Estimated by a model fitted to DFT

[surrogate HSE06] C (Fd-3m), Ge on C's site next to interstitial Li (remark: shallow levels aren't counted): acceptor ionization energy (0/1-) = 4.25 eV
[ML-predicted HSE06] 4H-carborundum, Bi–Mg complex (Bi(Si)–Mg(Si)): Eb for (Bi(Si)–Mg(Si)) (q = 0) from Bi(Si) (q = +1) + Mg(Si) (q = -1) (> 0 is attractive) = 0.61 eV
[ML-HSE06] theta-aluminium oxide (C2/m, #12), Cl–F complex (Cl(O)–F(O)) (remark: shallow levels aren't counted): transition level (2+/0) above Ev = 5.24 eV
[estimated HSE06] monoclinic ZrO2 (P21/c), Ag on Zr's site next to a vacancy of O: Eb for Fermi energy at mid-gap (> 0 is attractive) = 2.32 eV
[surrogate HSE06] c-elemental silicon, P–Li complex (P(Si)–Liᵢ) (remark: shallow levels aren't counted): transition level (2+/0) above Ev = 0.87 eV
[ML-estimated HSE06] wurtzite gallium(III) nitride, Sc–Mn complex (Sc(Ga)–Mnᵢ): Eb for neutral pair from neutral constituents (> 0 is attractive) = 0.35 eV
[ML-HSE06] m-hafnium dioxide, Sn–Ni complex (Sn(Hf)–Niᵢ): Eb for (Sn(Hf)–Niᵢ) (q = -3) from Sn(Hf) (q = -2) + Niᵢ (q = -1) (> 0 is attractive) = 0.27 eV
[surrogate HSE06] hafnium zirconate (Pc, #7), Hf–O complex (Hf(Zr)–Oᵢ), an ordered alloy: Eb for neutral pair from neutral constituents (> 0 is attractive) = 0.12 eV
[surrogate HSE06] monoclinic gallia, Si–Fe complex (Si(Ga)–Feᵢ): Eb for Fermi level at the host's own trapped hole's level (> 0 is attractive) = -0.74 eV
[estimated HSE06] CaF2 (Fm-3m), Si on Ca's site next to interstitial Cr (remark: shallow levels aren't counted): transition level (5+/4+) above Ev = 1.59 eV
[estimated r²SCAN] ordered crystalline indium gallium zinc oxide, Ar interstitial migration, net charge 0: migration barrier = 1.02 eV
[surrogate HSE06] hexagonal germanium oxide, Co–Li complex (Coᵢ–Liᵢ): Eb for neutral pair from neutral constituents (> 0 is attractive) = 2.4 eV